Rough figures, taken from calculations and perturbed at random.

In this work, the electron barrier for the O-terminated diamond(001)/ScPt interface (remark: this method failed its lab check) at the approximate r2SCAN with HSE06 band edges level is about 3.46 eV.
Here the electron barrier for the CdZnTe2(001)/ZrN interface (remark: this method failed a lab check: a barrier's change between two contacts on one III–V crystal; this method failed a lab check: a barrier's change between two nitrides or other such compounds on Si or Ge) is given by approximate r2SCAN with HSE06 band edges as about 0.4 eV.
Applied to Er5Si3 on c-BN(110) (remark: this method failed its lab check; 4f levels left out), approximate r2SCAN with HSE06 band edges gives the electron barrier as 2.74 eV.
For Co(10-10)/monolayer SnSe2 (remark: the sheet didn't stay whole; this method failed a lab check: a barrier's change between two contacts, against spectra), the electron barrier at the approximate r2SCAN+rVV10 with HSE06 band edges level of theory is about 0.54 eV.
For NbNi3 on 4H-SiC(0001) (remark: this method failed its lab check), the approximate r2SCAN with HSE06 band edges electron barrier is about 1.6 eV.
For the electron barrier for monolayer MoSSe (S side down) on Sn(101) (remark: this method failed a lab check: a barrier's change between two contacts, against spectra), the approximate r2SCAN+rVV10 with HSE06 band edges value is about 0.2 eV.
Checked the approximate r2SCAN+rVV10 with HSE06 band edges electron barrier for Fm-3m TiN(100) on Fd-3m CoCr2O4(100) (remark: this method failed a lab check: a barrier's change between two metals on one substrate) and got about 1.83 eV.
For a system consisting of a-La0.7Al0.3O1.5/monolayer WS2 (remark: a learned potential made the glass; this method failed its lab check), the approximate r2SCAN with hybrid band edges electron barrier is 3.1 eV.
With the approximate r2SCAN+rVV10 with HSE06 band edges functional, the electron barrier for WS2(0001) [P6_3/mmc] contacted by Ga(111) [Cmce] (remark: this method failed a lab check: a barrier's change between two metals on one substrate) works out to 1.24 eV.
Property: electron barrier; system: SrS(100) [Fm-3m] contacted by ZrSi2(010) [Cmcm] (remark: this method failed a lab check: a barrier's change between two metals on one substrate); approximate r2SCAN+rVV10 with HSE06 band edges value: about 0.50 eV.
System: the CdS(0001)/TiSb2 interface (remark: this method failed its lab check); functional: approximate r2SCAN with HSE06 band edges; electron barrier: about -0.1 eV.
In the approximate r2SCAN+rVV10 with HSE06 band edges description of As2Te3(001) [C2/m] contacted by LaCuO3(01-12) [R-3c] (remark: this method failed a lab check: a barrier's change between two metals on one substrate), the electron barrier is 0.82 eV.
In approximate r2SCAN+rVV10 with HSE06 band edges, the electron barrier associated with Pd(100)/monolayer MoSSe (Se side down) (remark: this method failed a lab check: a barrier's change between two contacts, against spectra) is 1.22 eV.
